Formula  Space group  System  Functional  Remark  Result
Au2BeS4Si  I222  -  ML-r2SCAN and HSE06  -  refractive index n 2.4
amorphous SnGeSe (atomic ratio Sn:Ge:Se = 40:9:51)  -  -  ML-r2SCAN+rVV10  a learned potential made the glass  average bond distance 2.66 Å
PuS3Tl2  C2/m  -  ML-HSE06  -  predicted direct gap E_g^dir 1.1 eV
Mg5As4  Cmce  -  ML-r2SCAN shifted to the HSE06 gap  -  predicted energy difference ΔE (absorption onset minus band gap) 0.55 eV
MgSe3Zr  R3c  -  ML-r2SCAN+rVV10  -  Young's modulus 83 GPa
Sr5SiBi2  Pnma  -  ML-r2SCAN shifted to the HSE06 gap with spin–orbit coupling  -  ideal solar cell efficiency for a 0.5 μm thick absorber with direct absorption only 15 %
I4O12Zr  P-1  -  ML-r2SCAN+rVV10  -  zero-point energy 65 meV per atom
Al3As4In  P-43m  As-on-In antisite (AsIn), in the growth environment that most promotes this defect  ML-r2SCAN+rVV10 with HSE06 band edges  further charges may be stable  formation energy at the VBM for charge state +2 -0.2 eV
Au9La9Mg6Mn15Ti  Amm2  -  ML-r2SCAN  -  average sound speed v_avg 2.2 km/s
CaPd4Sc3  R-3m  -  ML-r2SCAN  -  ε_2^inter(0.5 eV) 57
Ac5AuSe8  I-4  -  ML-r2SCAN+rVV10  -  conduction-band effective mass parallel to the ab plane 0.5 m_e
Al2BeNa2O5  R-3  -  ML-HSE06  -  below-gap reflectance 0.047
Al3Fe2Mn4Pd9Zr6  P4mm  -  ML-r2SCAN  -  ε_2^inter(0.75 eV) 47
O6Sr3Y2  I4/mmm  -  ML-r2SCAN  -  refractive index n 1.9
Al2Cu4MgTi  P4/mmm  -  ML-r2SCAN  -  cohesive energy E_c 3.9 eV per atom
CaIr2Zn4  P42/mnm  -  ML-r2SCAN+rVV10  -  magnetic moment 0.00 μB per atom
PtRhTaTe3  P2_1/m  -  ML-r2SCAN+rVV10  -  ρλ product along the best axis 31 ×10⁻¹⁶ Ω m²
PtYb  Pnma  -  ML-r2SCAN  -  elastic constant C44 43 GPa
CaCdO2  R-3m  -  ML-r2SCAN  -  e⁻ polaron binding energy 86 meV
Fe8Ti3O18  P3  -  ML-r2SCAN+U  -  zone-center wavenumber ν_LO of the highest longitudinal mode 771 cm^-1
CeK5O4  Cmmm  -  ML-r2SCAN+rVV10  -  ε_2^inter(1 eV) 1.0
CrNi3Te6  P-1  -  ML-r2SCAN+rVV10  -  magnetisation μ_0M 0.02 T
As2Cs2PtS6  P-3  -  ML-r2SCAN+rVV10 and r2SCAN  -  ω_LO,max 398 cm^-1
Rb4K2CuSi2O8  P42/mnm  -  ML-r2SCAN  -  atomic volume 18 Å^3/atom
GaLaSrZn2  P4/mmm  -  ML-r2SCAN  -  unscreened free-carrier plasma energy ħω_p 3.9 eV
BaO8S2Se  Cmcm  -  ML-r2SCAN+U  -  vibrational free energy F_vib at T = 298 K 51 meV per atom
Gd2IrO9Ru3  P3m1  -  ML-r2SCAN  -  predicted SOC-corrected band gap 0.0 eV
Ir6MgSn12  Im-3  -  ML-r2SCAN  -  spin polarization P of the electric current 16 %
HfSiZr  Pnma  -  ML-r2SCAN  -  ε_2^inter(0.5 eV) 55
Ca2TiRh4Ge3  P-4m2  -  ML-r2SCAN  -  ε_2^inter(0.75 eV) 41
film of BN (0001) (P6_3/mmc) on Bi2Al4O9 (001) (Pbam)  -  -  ML-r2SCAN+rVV10  -  interface dipole -0.2 eV
Ag2Cu2F14Mg2Na4O  C2/c  -  ML-r2SCAN shifted to the HSE06 gap  -  birefringence in the long-wavelength limit 0.6